Within ML-r2SCAN+rVV10, P41212 SiO2(101) on Fd-3m MgCu2(111) (remark: this method failed a lab check) is found to have an ideal work of separation (W_sep) of 2.8 J/m². Within ML-r2SCAN+rVV10, Fd-3m NdMg2(111) on P-3m1 BaZn2Bi2(0001) (remark: this method failed a lab check) is found to have an ideal work of separation (W_sep) of 1.8 J/m². Within ML-r2SCAN+rVV10, PtSn(10-11) (P6₃/mmc)/GdAlO₃(001) (Pnma) (remark: this method failed a lab check) is found to have an ideal work of separation (W_sep) of 1.3 J/m². Within ML-r2SCAN+rVV10, P4/mbm Nb3Si2(111) on P42/mnm TiO2(100), fit 2 (remark: this method failed a lab check) is found to have an ideal work of separation (W_sep) of 1.8 J/m².